{"compound": "YU", "space_group": "Pm-3m", "method": "ML-DFT (r2SCAN)", "remark": "probably metallic, and in good metals electrons carry most of the heat", "minimum phonon thermal conductivity [W m⁻¹ K⁻¹]": 0.431}
{"compound": "CoNi3", "space_group": "P6_3/mmc", "method": "ML-DFT (r2SCAN)", "remark": "probably metallic, and in good metals electrons carry most of the heat", "minimum phonon thermal conductivity [W m⁻¹ K⁻¹]": 1.41}
{"compound": "B12H10Br2Cu2N2", "space_group": "P2_1/c", "method": "ML-r²SCAN+rVV10", "minimum phonon thermal conductivity [W m⁻¹ K⁻¹]": 0.743}
{"compound": "SiNi2GeO8", "space_group": "P2/m", "method": "ML-r²SCAN+U", "minimum phonon thermal conductivity [W m⁻¹ K⁻¹]": 2.35}
{"compound": "Co2SbTe3", "space_group": "Pm", "method": "ML-DFT (r2SCAN)", "remark": "probably metallic, and in good metals electrons carry most of the heat", "minimum phonon thermal conductivity [W m⁻¹ K⁻¹]": 0.696}
{"compound": "Nd3Pd13B2", "space_group": "P6/mmm", "method": "ML-DFT (r2SCAN)", "remark": "probably metallic, and in good metals electrons carry most of the heat", "minimum phonon thermal conductivity [W m⁻¹ K⁻¹]": 0.793}
{"compound": "Ti2AgP2", "space_group": "P6_3/mmc", "method": "ML-DFT (r2SCAN)", "remark": "probably metallic, and in good metals electrons carry most of the heat", "minimum phonon thermal conductivity [W m⁻¹ K⁻¹]": 0.92}
{"compound": "Hf2ScMg8", "space_group": "C2/m", "method": "ML-DFT (r2SCAN)", "remark": "probably metallic, and in good metals electrons carry most of the heat", "minimum phonon thermal conductivity [W m⁻¹ K⁻¹]": 0.688}
{"compound": "InZrAgPd", "space_group": "P6_3mc", "method": "ML-DFT (r2SCAN)", "remark": "probably metallic, and in good metals electrons carry most of the heat", "minimum phonon thermal conductivity [W m⁻¹ K⁻¹]": 0.664}
{"compound": "YMnIn11", "space_group": "C2/m", "method": "ML-DFT (r2SCAN)", "remark": "probably metallic, and in good metals electrons carry most of the heat", "minimum phonon thermal conductivity [W m⁻¹ K⁻¹]": 0.374}
{"compound": "Ca2AgAu2", "space_group": "P4/mbm", "method": "ML-DFT (r2SCAN)", "remark": "probably metallic, and in good metals electrons carry most of the heat", "minimum phonon thermal conductivity [W m⁻¹ K⁻¹]": 0.445}
{"compound": "Rh5GaAl2", "space_group": "Pbam", "method": "ML-DFT (r2SCAN)", "remark": "probably metallic, and in good metals electrons carry most of the heat", "minimum phonon thermal conductivity [W m⁻¹ K⁻¹]": 1.22}
{"compound": "Mn2NBi", "space_group": "P4/nmm", "method": "ML-r²SCAN+rVV10", "remark": "probably metallic, and in good metals electrons carry most of the heat", "minimum phonon thermal conductivity [W m⁻¹ K⁻¹]": 0.554}
{"compound": "GeSb2O6", "space_group": "P-31m", "method": "ML-r²SCAN+U", "minimum phonon thermal conductivity [W m⁻¹ K⁻¹]": 1.49}
{"compound": "MgAuP", "space_group": "P1", "method": "ML-r²SCAN+rVV10", "remark": "probably metallic, and in good metals electrons carry most of the heat", "minimum phonon thermal conductivity [W m⁻¹ K⁻¹]": 0.538}
{"compound": "TiMo2CdP4", "space_group": "P-3m1", "method": "ML-DFT (r2SCAN)", "remark": "probably metallic, and in good metals electrons carry most of the heat", "minimum phonon thermal conductivity [W m⁻¹ K⁻¹]": 1.09}
{"compound": "KFeBPPbSe7", "space_group": "P1", "method": "ML-r²SCAN+rVV10", "minimum phonon thermal conductivity [W m⁻¹ K⁻¹]": 0.343}
{"compound": "Mn6Cu3Ge2Rh", "space_group": "I-4", "method": "ML-DFT (r2SCAN)", "remark": "probably metallic, and in good metals electrons carry most of the heat", "minimum phonon thermal conductivity [W m⁻¹ K⁻¹]": 0.93}
{"compound": "NaTmSiS4", "space_group": "P212121", "method": "ML-r²SCAN+rVV10", "minimum phonon thermal conductivity [W m⁻¹ K⁻¹]": 0.591}
{"compound": "Zn3Rh24Se40", "space_group": "Cm", "method": "ML-DFT (r2SCAN)", "remark": "probably metallic, and in good metals electrons carry most of the heat", "minimum phonon thermal conductivity [W m⁻¹ K⁻¹]": 0.676}
{"compound": "Ca2Ir3Se9", "space_group": "Im-3", "method": "ML-DFT (r2SCAN)", "remark": "probably metallic, and in good metals electrons carry most of the heat", "minimum phonon thermal conductivity [W m⁻¹ K⁻¹]": 0.499}
{"compound": "indium tungstate", "space_group": "Pbcn", "method": "ML-DFT (r2SCAN)", "minimum phonon thermal conductivity [W m⁻¹ K⁻¹]": 0.579}
{"compound": "Eu3In2P4", "space_group": "Pnnm", "method": "ML-r²SCAN+rVV10", "remark": "probably metallic, and in good metals electrons carry most of the heat", "minimum phonon thermal conductivity [W m⁻¹ K⁻¹]": 0.584}
{"compound": "YTa3O6", "space_group": "C2/m", "method": "ML-DFT (r2SCAN)", "minimum phonon thermal conductivity [W m⁻¹ K⁻¹]": 1.27}